At the ML-r2SCAN+rVV10 level, bilayer HfRhTe (remark: this method failed a lab check) shows a W_sep of 0.420 J m⁻².
At the ML-r2SCAN+rVV10 level, bilayer MnOI2 (remark: this method failed a lab check) shows a W_sep of 0.267 J m⁻².
At the ML-r2SCAN+rVV10 level, BL NbAu2Se3 (remark: this method failed a lab check) shows a W_sep of 0.384 J m⁻².
According to ML-r2SCAN+rVV10, bilayer TiZnTeO6 (remark: this method failed a lab check) has a W_sep of 0.464 J m⁻².
At the ML-r2SCAN+rVV10 level, bilayer LuOCl (remark: this method failed a lab check) shows a W_sep of 0.295 J m⁻².
According to ML-r2SCAN+rVV10, BL HfTeSe (remark: this method failed a lab check) has a W_sep of 0.287 J m⁻².
At the ML-r2SCAN+rVV10 level, BL LuI3 (remark: this method failed a lab check) shows a W_sep of 0.185 J m⁻².
According to ML-r2SCAN+rVV10, BL BiSbTe3 (remark: this method failed a lab check) has a W_sep of 0.308 J m⁻².